# A fitted model's guesses for possibly hypothetical materials

With ML-r²SCAN, we obtain for an amorphous SiO$_2$/HfO$_2$ gate stack with 50% Ca–50% Ra oxide dipole layer (remark: a learned potential made the glass; this method failed a lab check; the HfO2 is largely crystalline) a threshold shift of -1.05 V.

Calculations on the a-SiO$_2$/a-HfO$_2$ interface with Po–Y oxide interlayer (cation ratio 50:50, total cation dose 3.6×10¹⁴ cm⁻²) with ML-r²SCAN (remark: a learned potential made the glass; this method failed a lab check; the HfO2 is largely crystalline) yield a threshold shift of -0.74 V.

With ML-r²SCAN, we obtain for an amorphous SiO$_2$/HfO$_2$ gate stack with 50% Ga–50% Y oxide dipole layer (remark: a learned potential made the glass; this method failed a lab check; the HfO2 is largely crystalline) a threshold shift of -0.17 V.

With ML-r²SCAN, we obtain for an amorphous SiO$_2$/HfO$_2$ gate stack with 50% Be–50% Sr oxide dipole layer (remark: a learned potential made the glass; this method failed a lab check; the HfO2 is largely crystalline) a threshold shift of -0.66 V.

Calculations on an amorphous SiO$_2$/HfO$_2$ gate stack with 75% Na–25% Ge oxide dipole layer with ML-r²SCAN (remark: a learned potential made the glass; this method failed a lab check; the HfO2 is largely crystalline) yield a threshold shift of -1.22 V.

With ML-r²SCAN, we obtain for amorphous SiO2/HfO2 with an oxide layer of 75% B and 25% Ba (remark: a learned potential made the glass; this method failed a lab check; the HfO2 is largely crystalline) a threshold shift of -0.68 V.

Calculations on a-SiO$_2$/a-HfO$_2$ (Rb oxide layer) with ML-r²SCAN (remark: a learned potential made the glass; this method failed a lab check; the HfO2 is largely crystalline) yield a threshold shift of -2.19 V.

Calculations on an amorphous SiO$_2$/HfO$_2$ gate stack with 50% Gd–50% Sm oxide dipole layer with ML-r²SCAN (remark: a learned potential made the glass; this method failed a lab check; the HfO2 is largely crystalline) yield a threshold shift of -0.48 V.

With ML-r²SCAN, we obtain for an amorphous SiO$_2$/HfO$_2$ gate stack with 50% Pb–50% Sr oxide dipole layer (remark: a learned potential made the glass; this method failed a lab check; the HfO2 is largely crystalline) a threshold shift of -1.10 V.

Calculations on an amorphous SiO$_2$/HfO$_2$ gate stack with 50% Be–50% P oxide dipole layer with ML-r²SCAN (remark: a learned potential made the glass; this method failed a lab check; the HfO2 is largely crystalline) yield a threshold shift of -0.13 V.

With ML-r²SCAN, we obtain for an amorphous SiO$_2$/HfO$_2$ gate stack with 75% Nb–25% Tc oxide dipole layer (remark: a learned potential made the glass; this method failed a lab check; the HfO2 is largely crystalline) a threshold shift of -0.29 V.

Calculations on amorphous SiO2/HfO2 with an oxide layer of 75% Mo and 25% Nd with ML-r²SCAN (remark: a learned potential made the glass; this method failed a lab check; the HfO2 is largely crystalline) yield a threshold shift of -0.34 V.

With ML-r²SCAN, we obtain for amorphous SiO2/HfO2 with an oxide layer of 75% Ge and 25% Ga (remark: a learned potential made the glass; this method failed a lab check; the HfO2 is largely crystalline) a threshold shift of -0.01 V.

With ML-r²SCAN, we obtain for the a-SiO$_2$/a-HfO$_2$ interface with Ba–La oxide interlayer (cation ratio 50:50, total cation dose 3.6×10¹⁴ cm⁻²) (remark: a learned potential made the glass; this method failed a lab check; the HfO2 is largely crystalline) a threshold shift of -1.06 V.

With ML-r²SCAN, we obtain for amorphous SiO2/HfO2 with an oxide layer of 50% Sn and 50% W, at 10.9×10¹⁴ cations/cm² (remark: a learned potential made the glass; this method failed a lab check; the HfO2 is largely crystalline) a threshold shift of -0.22 V.

With ML-r²SCAN, we obtain for an amorphous SiO$_2$/HfO$_2$ gate stack with 50% Al–50% Yb oxide dipole layer (remark: a learned potential made the glass; this method failed a lab check; the HfO2 is largely crystalline) a threshold shift of -0.08 V.